{"compound": "monoclinic Ti₈ZnSn₂", "space_group": "C2/m", "method": "ML-r2SCAN", "formation energy [eV per atom]": -0.22}
{"compound": "Mo-terminated Mo₃Si(110)/Pt(111) interface", "method": "ML-r2SCAN+rVV10", "remark": "this method failed a lab check", "work of separation [J/m²]": 5.15}
{"compound": "cubic CdS (cadmium sulfide)", "space_group": "Pm-3n", "system": "O_S center, in the growth that favours it most", "method": "ML-r2SCAN+rVV10 with HSE06 band edges", "remark": "further charges may be stable", "formation energy with Fermi level in mid gap [eV]": 0.67}
{"compound": "monoclinic K₂YNpS₄", "space_group": "P2₁/c", "method": "ML-r2SCAN", "remark": "without LO-TO splitting", "highest zone-center phonon [cm⁻¹]": 292}